ML estimates for possibly hypothetical materials.

We ran ML-r²SCAN on Cu2Sr5O8 (No. 1) and found that its static dielectric constant is 13.
When the interface of germanium with ZnSTe (Te content 75%) on AlAs(001) is calculated with ML-HSE06 + SOC (remark: this method failed a lab check), the hole barrier from the first layer into the second is 0.6 eV.
We ran ML-r²SCAN on the (11-20) surface of Sc2TaC2 (P-3m1) and found that its work function is 3.2 eV.
We ran ML-r2SCAN with HSE06 band edges on O vacancy in KNbO(P2O7) (P21/c) (in the growth that favours it most) (remark: further charges may be stable) and found that its formation energy with Fermi level in mid gap is -0.1 eV.
We ran ML-r2SCAN+rVV10 with HSE06 band edges on platinum(110)/zirconium trisulfide monolayer (remark: this method failed a lab check) and found that its electron barrier is 0.4 eV.
When ZrMn2Pd8 (C2/m) is calculated with ML-r²SCAN, the predicted band gap is 0.0 eV.
When LaMgZn10 (Pmmm) is calculated with ML-r²SCAN, the formation energy is -0.2 eV/atom.
We ran ML-r²SCAN on RuBa3 (No. 63) and found that its formation energy is 0.1 eV/atom.